Surrogate-model predictions (not first-principles results)

Ga₀.₉₃₇₅In₀.₀₆₂₅Sb–Cd₀.₉₃₇₅Hg₀.₀₆₂₅Se heterointerface on a (110) GaSb substrate by ML-HSE06 + SOC (remark: this method failed a lab check) => Ec(Hg₀.₀₆₂₅Cd₀.₉₃₇₅Se) - Ec(In₀.₀₆₂₅Ga₀.₉₃₇₅Sb) -0.67 eV
In0.0625Al0.9375As/ZnS0.375Se0.3125Te0.3125 on GaAs(001) by ML-HSE06 + SOC (remark: this method failed a lab check) => Ec(ZnS₀.₃₇₅Se₀.₃₁₂₅Te₀.₃₁₂₅) - Ec(In₀.₀₆₂₅Al₀.₉₃₇₅As) -0.05 eV
Al₀.₁₈₇₅Ga₀.₈₁₂₅As₀.₁₈₇₅P₀.₈₁₂₅–In₀.₁₂₅Al₀.₅₆₂₅Ga₀.₃₁₂₅P heterointerface on a (001) AlAs substrate by ML-HSE06 + SOC (remark: this method failed a lab check) => Ec(In₀.₁₂₅Al₀.₅₆₂₅Ga₀.₃₁₂₅P) - Ec(Al₀.₁₈₇₅Ga₀.₈₁₂₅As₀.₁₈₇₅P₀.₈₁₂₅) -0.12 eV
Al₀.₃₇₅In₀.₆₂₅P–In₀.₃₁₂₅Al₀.₂₅Ga₀.₄₃₇₅As₀.₁₈₇₅P₀.₈₁₂₅ heterointerface on a (001) GaAs substrate by ML-HSE06 + SOC (remark: this method failed a lab check) => Ec(In₀.₃₁₂₅Al₀.₂₅Ga₀.₄₃₇₅As₀.₁₈₇₅P₀.₈₁₂₅) - Ec(In₀.₆₂₅Al₀.₃₇₅P) 0.01 eV
In0.375Ga0.625As/InP on In0.5Al0.5As(001) by ML-HSE06 + SOC (remark: this method failed a lab check) => Ec(InP) - Ec(In₀.₃₇₅Ga₀.₆₂₅As) 0.30 eV
Si₀.₆₈₇₅Ge₀.₁₈₇₅Sn₀.₁₂₅–Al₀.₆₂₅In₀.₃₇₅As heterointerface on a (001) In₀.₂₅Al₀.₇₅As substrate by ML-HSE06 + SOC (remark: this method failed a lab check) => Ec(In₀.₃₇₅Al₀.₆₂₅As) - Ec(Si₀.₆₈₇₅Ge₀.₁₈₇₅Sn₀.₁₂₅) 0.54 eV
In0.3125Al0.5Ga0.1875As/In0.4375Al0.4375Ga0.125As0.8125Sb0.1875 on InP(001) by ML-HSE06 + SOC (remark: this method failed a lab check) => Ec(In₀.₄₃₇₅Al₀.₄₃₇₅Ga₀.₁₂₅As₀.₈₁₂₅Sb₀.₁₈₇₅) - Ec(In₀.₃₁₂₅Al₀.₅Ga₀.₁₈₇₅As) -0.06 eV
In₀.₆₂₅Al₀.₃₁₂₅Ga₀.₀₆₂₅As–Al₀.₃₁₂₅In₀.₆₈₇₅As heterointerface on a (001) InAs substrate by ML-HSE06 + SOC (remark: this method failed a lab check) => Ec(In₀.₆₈₇₅Al₀.₃₁₂₅As) - Ec(In₀.₆₂₅Al₀.₃₁₂₅Ga₀.₀₆₂₅As) 0.02 eV
Al₀.₂₅In₀.₇₅As–Hg₀.₃₁₂₅Zn₀.₆₂₅Mg₀.₀₆₂₅S heterointerface on a (001) AlP₀.₁₈₇₅Sb₀.₈₁₂₅ substrate by ML-HSE06 + SOC (remark: this method failed a lab check) => Ec(Hg₀.₃₁₂₅Zn₀.₆₂₅Mg₀.₀₆₂₅S) - Ec(In₀.₇₅Al₀.₂₅As) -0.08 eV
Ga₀.₃₇₅In₀.₆₂₅As–In₀.₆₈₇₅Al₀.₀₆₂₅Ga₀.₂₅P heterointerface on a (110) Cd₀.₀₆₂₅Mg₀.₉₃₇₅Se substrate by ML-HSE06 + SOC (remark: this method failed a lab check) => Ec(In₀.₆₈₇₅Al₀.₀₆₂₅Ga₀.₂₅P) - Ec(In₀.₆₂₅Ga₀.₃₇₅As) 0.37 eV
Ga₀.₉₃₇₅In₀.₀₆₂₅As–AlP₀.₀₆₂₅As₀.₉₃₇₅ heterointerface on a (001) GaAs substrate by ML-HSE06 + SOC (remark: this method failed a lab check) => Ec(AlAs₀.₉₃₇₅P₀.₀₆₂₅) - Ec(In₀.₀₆₂₅Ga₀.₉₃₇₅As) 0.15 eV
In0.25Al0.1875Ga0.5625As/Al0.5625Ga0.4375As0.4375Sb0.5625 on GaSb(110) by ML-HSE06 + SOC (remark: this method failed a lab check) => Ec(Al₀.₅₆₂₅Ga₀.₄₃₇₅As₀.₄₃₇₅Sb₀.₅₆₂₅) - Ec(In₀.₂₅Al₀.₁₈₇₅Ga₀.₅₆₂₅As) 0.86 eV
Cd₀.₅₆₂₅Hg₀.₄₃₇₅S–Ga₀.₆₈₇₅In₀.₃₁₂₅P heterointerface on a (001) InP substrate by ML-HSE06 + SOC (remark: this method failed a lab check) => Ec(In₀.₃₁₂₅Ga₀.₆₈₇₅P) - Ec(Hg₀.₄₃₇₅Cd₀.₅₆₂₅S) 0.87 eV
In0.25Al0.125Ga0.625As/Al0.625Ga0.375As0.875P0.125 on GaAs(001) by ML-HSE06 + SOC (remark: this method failed a lab check) => Ec(Al₀.₆₂₅Ga₀.₃₇₅As₀.₈₇₅P₀.₁₂₅) - Ec(In₀.₂₅Al₀.₁₂₅Ga₀.₆₂₅As) 0.35 eV
Ga₀.₁₂₅Al₀.₈₇₅Sb–AlSb₀.₉₃₇₅P₀.₀₆₂₅ heterointerface on a (001) AlSb substrate by ML-HSE06 + SOC (remark: this method failed a lab check) => Ec(AlP₀.₀₆₂₅Sb₀.₉₃₇₅) - Ec(Al₀.₈₇₅Ga₀.₁₂₅Sb) -0.07 eV
InP–InSb₀.₅As₀.₅ heterointerface on a (110) InP substrate by ML-HSE06 + SOC (remark: this method failed a lab check) => Ec(InAs₀.₅Sb₀.₅) - Ec(InP) -0.12 eV
In₀.₄₃₇₅Al₀.₁₈₇₅Ga₀.₃₇₅As₀.₆₂₅P₀.₃₇₅–Ga₀.₃₇₅Al₀.₆₂₅As heterointerface on a (001) GaAs substrate by ML-HSE06 + SOC (remark: this method failed a lab check) => Ec(Al₀.₆₂₅Ga₀.₃₇₅As) - Ec(In₀.₄₃₇₅Al₀.₁₈₇₅Ga₀.₃₇₅As₀.₆₂₅P₀.₃₇₅) 0.29 eV
In₀.₈₁₂₅Al₀.₁₈₇₅As₀.₈₁₂₅Sb₀.₁₈₇₅–Al₀.₁₂₅In₀.₈₇₅As heterointerface on a (001) GaAs substrate by ML-HSE06 + SOC (remark: this method failed a lab check) => Ec(In₀.₈₇₅Al₀.₁₂₅As) - Ec(In₀.₈₁₂₅Al₀.₁₈₇₅As₀.₈₁₂₅Sb₀.₁₈₇₅) -0.10 eV
In₀.₂₅Al₀.₁₈₇₅Ga₀.₅₆₂₅As–Ga₀.₀₆₂₅Al₀.₉₃₇₅P heterointerface on a (001) GaAs substrate by ML-HSE06 + SOC (remark: this method failed a lab check) => Ec(Al₀.₉₃₇₅Ga₀.₀₆₂₅P) - Ec(In₀.₂₅Al₀.₁₈₇₅Ga₀.₅₆₂₅As) -0.27 eV
Ga₀.₁₂₅In₀.₈₇₅As–Al₀.₉₃₇₅Ga₀.₀₆₂₅As₀.₀₆₂₅Sb₀.₉₃₇₅ heterointerface on a (001) InP substrate by ML-HSE06 + SOC (remark: this method failed a lab check) => Ec(Al₀.₉₃₇₅Ga₀.₀₆₂₅As₀.₀₆₂₅Sb₀.₉₃₇₅) - Ec(In₀.₈₇₅Ga₀.₁₂₅As) 1.04 eV
InAs/GaAs0.625Sb0.375 on InAs(110) by ML-HSE06 + SOC (remark: this method failed a lab check) => Ec(GaAs₀.₆₂₅Sb₀.₃₇₅) - Ec(InAs) 0.16 eV
In0.4375Al0.5625As0.8125P0.1875/In0.625Al0.375As0.9375P0.0625 on GaSb(001) by ML-HSE06 + SOC (remark: this method failed a lab check) => Ec(In₀.₆₂₅Al₀.₃₇₅As₀.₉₃₇₅P₀.₀₆₂₅) - Ec(In₀.₄₃₇₅Al₀.₅₆₂₅As₀.₈₁₂₅P₀.₁₈₇₅) -0.27 eV
InAs–Al₀.₀₆₂₅Ga₀.₉₃₇₅As₀.₇₅Sb₀.₂₅ heterointerface on a (001) InP substrate by ML-HSE06 + SOC (remark: this method failed a lab check) => Ec(Al₀.₀₆₂₅Ga₀.₉₃₇₅As₀.₇₅Sb₀.₂₅) - Ec(InAs) 0.49 eV
In0.5Al0.1875Ga0.3125As/In0.75Ga0.25As0.5P0.5 on InP(001) by ML-HSE06 + SOC (remark: this method failed a lab check) => Ec(In₀.₇₅Ga₀.₂₅As₀.₅P₀.₅) - Ec(In₀.₅Al₀.₁₈₇₅Ga₀.₃₁₂₅As) -0.06 eV